Please note that all values here are machine-learned estimates of the indicated method's results, not actual calculations or measurements. Some random noise has been added.

Checked the surrogate HSE06 neutral-pair binding energy (positive when the pair is more stable than its separate neutral parts) for a pair of adjacent defects in SiGe, ordered as zinc blende (the real alloy is random) comprising a single Li atom replacing Ge and a vacant Si site and got about 2.3 eV.
We consider silicon containing one Mo atom in an interstitial position and one Sr atom in place of a host Si atom as nearest neighbours, for which the surrogate HSE06 defect-pair binding energy (all species neutral, positive for attraction) is 2.7 eV.
The surrogate HSE06 prediction for the capture energy (drop in energy on adding one neutral interstitial to the neutral cluster) of a single Sc interstitial added to a cluster of four As substituted next to a vacancy in Si is about 2.3 eV.
The predicted neutral complex binding energy for the 1NN complex of Mg on the Ge sublattice with Br occupying one Ge site in SiGe, using surrogate HSE06, is about 1.6 eV.
According to surrogate HSE06, the incremental binding energy (separate cluster and interstitial minus the combined complex, all neutral) for the complex formed when a single O interstitial joins the vacancy-dopant cluster SV in Si (Fd-3m) equals about 2.45 eV.
For one Mo atom in an interstitial position trapped by a complex of one vacancy and three As on adjoining lattice sites in Si (Fd-3m), we find the surrogate HSE06 trapping energy (energy released when the neutral cluster binds one more neutral interstitial) to be 2.15 eV.
For a complex of one vacancy and one Sn and three B on adjoining lattice sites in silicon, the surrogate HSE06 total neutral-cluster binding energy is 2.79 eV.
If you need the pair binding energy for Ru occupying one Ge site and a substitutional W atom on neighbouring sites in Ge (Fd-3m) (remark: all defects neutral), surrogate HSE06 gives about 1.12 eV.
Surrogate HSE06 | the Mo interstitial bound to a monovacancy with one Sn substituted in its first shell in germanium | interstitial binding energy (relative to the existing neutral cluster and a distant neutral interstitial, positive if bound) | 2.50 eV
The value we adopt for the surrogate HSE06 pair binding energy (energy of the isolated neutral defects minus that of the neutral pair) of the nearest-neighbour configuration of substitutional Zn on the Si site and the N-on-Si substitution in SiGe is 1.13 eV.
In the case of O at an interstitial site in the first coordination shell of Be on a host lattice site in silicon, the association energy (energy released on pairing, with all species neutral) from surrogate HSE06 is 0.75 eV.
